Estimated by a model fitted to DFT

## Cr₃Si(111) on a WSe₂(0001) substrate
ML-predicted r²SCAN+rVV10 results
remark: this method failed a lab check: work of separation
work of interfacial separation: 1.33 J/m2

## Mn₂Au(001) on a La₂Sn₂O₇(100) substrate
ML-predicted r²SCAN+rVV10 results
remark: this method failed a lab check: work of separation
work of interfacial separation: 2.65 J/m2

## TaTe₂(20-1) on an Al₂TiO₅(010) substrate
ML-predicted r²SCAN+rVV10 results
remark: this method failed a lab check: work of separation
work of interfacial separation: 0.36 J/m2

## Li(110)/YAlO₃(001) stack
ML-predicted r²SCAN+rVV10 results
remark: this method failed a lab check: a work of adhesion's change between two substrates
work of separation (WoS): 1.35 J/m2

## ZrGe(110) on a MgCu₂(110) substrate
ML-predicted r²SCAN+rVV10 results
work of interfacial separation: 2.63 J/m2

## Ru(0001) on a KHoS₂(10-14) substrate
ML-predicted r²SCAN+rVV10 results
remark: this method failed a lab check: work of separation
work of interfacial separation: 1.69 J/m2

## Pm-3m ThTe(111) on R-3m YOF(0001)
ML-predicted r²SCAN+rVV10 results
remark: this method failed a lab check: work of separation
work of interfacial separation: 0.81 J/m2

## MgF₂(100) on a Rb₂S(110) substrate
ML-predicted r²SCAN+rVV10 results
work of interfacial separation: 0.54 J/m2

## cubic TaN(100) on a Li(110) substrate
ML-predicted r²SCAN+rVV10 results
work of interfacial separation: 1.65 J/m2

## SmRh(111) on a Rb₂PbCl₆(111) substrate
ML-predicted r²SCAN+rVV10 results
remark: this method failed a lab check: work of separation
work of interfacial separation: 2.52 J/m2

## SrSn₂As₂(0001) on a Nb₃Pt(111) substrate
ML-predicted r²SCAN+rVV10 results
work of interfacial separation: 2.51 J/m2

## AlF₃(0001) on a Sr₄P₂O(101) substrate
ML-predicted r²SCAN+rVV10 results
work of interfacial separation: 1.87 J/m2

## Cu(001) on PdSi(011) (MnP structure)
ML-predicted r²SCAN+rVV10 results
remark: this method has passed no lab check, and failed one on pairs that react
work of separation (WoS): 2.8 J/m2

## F-43m CuCl(100) on P42/nmc ZrO2(100)
ML-predicted r²SCAN+rVV10 results
work of interfacial separation: 0.8 J/m2

## AlP(100) on a ZnAl₂Se₄(100) substrate
ML-predicted r²SCAN+rVV10 results
work of interfacial separation: 1.72 J/m2

## Fm-3m TiN(100) on Fm-3m K2SnCl6(100)
ML-predicted r²SCAN+rVV10 results
remark: this method failed a lab check: work of separation
work of interfacial separation: 0.28 J/m2

## VRh₃(100) on an YSe(100) substrate
ML-predicted r²SCAN+rVV10 results
work of interfacial separation: 2.41 J/m2

## YAg(100) on a Li₃TaO₄(001) substrate
ML-predicted r²SCAN+rVV10 results
remark: this method failed a lab check: work of separation
work of interfacial separation: 1.36 J/m2

## ScB₁₂(111) on a Ti₃O(10-10) substrate
ML-predicted r²SCAN+rVV10 results
work of interfacial separation: 5.42 J/m2

## Rh(001)/BeAl₂O₄(100) stack
ML-predicted r²SCAN+rVV10 results
remark: this method failed a lab check: a work of adhesion's change between two substrates
work of separation (WoS): 1.98 J/m2

## RuO₂(100) on a Ti₅Si₃(10-10) substrate
ML-predicted r²SCAN+rVV10 results
work of interfacial separation: 5.72 J/m2

## P63/mmc TiSe(10-10) on Fm-3m LaSb(100)
ML-predicted r²SCAN+rVV10 results
work of interfacial separation: 0.83 J/m2

## Ta(110) on TiSi2(111) (C54 structure)
ML-predicted r²SCAN+rVV10 results
remark: this method has passed no lab check, and failed one on pairs that react
work of separation (WoS): 4.04 J/m2

## Cu₂ZnSnSe₄(100) on a UO₃(100) substrate
ML-predicted r²SCAN+rVV10 results
work of interfacial separation: 0.71 J/m2